Estimates from a network trained on simulations.

| Compound | Space group | Theory | Result |
|---|---|---|---|
| ZrOPo | P4/nmm | ML-HSE06 with spin-orbit coupling where it matters, averaged at 300 K | average effective mass of holes with the HSE06 hybrid functional 0.276 mₑ |
| KGd<sub>3</sub>F<sub>10</sub> | Fm-3m, cubic | ML-r2SCAN | valence-band hole effective mass 14.2 mₑ |
| Cs<sub>3</sub>Sn<sub>2</sub>(CO<sub>3</sub>)<sub>3</sub>At | C2/m, monoclinic | ML-r2SCAN | valence-band hole effective mass 1.51 mₑ |
| BeGa<sub>2</sub>Se<sub>4</sub> | I-4, tetragonal | ML-r2SCAN+rVV10, averaged at 300 K | avg. m<sub>h</sub>* 0.69 mₑ |
| SrMg<sub>3</sub>GeTe<sub>3</sub>S<sub>2</sub> | Pmc2<sub>1</sub>, orthorhombic | ML-r2SCAN+rVV10 | valence-band hole effective mass 0.72 mₑ |
| Sr3NpNb2Rh2O16 | P63mc | ML-r2SCAN | valence-band hole effective mass 9.9 mₑ |
| KNi(CO<sub>3</sub>)F | Pmc2<sub>1</sub>, orthorhombic | ML-r2SCAN | valence-band hole effective mass 4.0 mₑ |
| LuCrSiO5 | No. 55 | ML-r2SCAN+U | valence-band hole effective mass 7.2 mₑ |
| Ge(SO<sub>4</sub>)<sub>2</sub> | C2/c, monoclinic | ML-r2SCAN+rVV10 | valence-band hole effective mass 12.6 mₑ |
| BaZn(CO<sub>3</sub>)<sub>2</sub> | R-3, rhombohedral | ML-r2SCAN | valence-band hole effective mass 2.99 mₑ |
| Zn<sub>3</sub>OF<sub>4</sub> | Cc, monoclinic | ML-r2SCAN | valence-band hole effective mass 4.5 mₑ |
| H<sub>10</sub>C<sub>9</sub>Br<sub>2</sub>Cl<sub>2</sub> | C2, monoclinic | ML-r2SCAN+rVV10 | valence-band hole effective mass 5.3 mₑ |
| Cs<sub>2</sub>Cd<sub>3</sub>Te<sub>4</sub> | Ibam, orthorhombic | ML-r2SCAN+rVV10, without spin-orbit coupling, averaged at 300 K | avg. m<sub>h</sub>* 0.94 mₑ |
| Ba<sub>5</sub>(PO<sub>4</sub>)<sub>3</sub>F | P6<sub>3</sub>/m, hexagonal | ML-r2SCAN | valence-band hole effective mass 11.3 mₑ |
| CsZnVO<sub>4</sub> | P2<sub>1</sub>/c, monoclinic | ML-r2SCAN | valence-band hole effective mass 8.4 mₑ |
| Cd<sub>2</sub>TiO<sub>4</sub> | C2, monoclinic | ML-r2SCAN | valence-band hole effective mass 2.64 mₑ |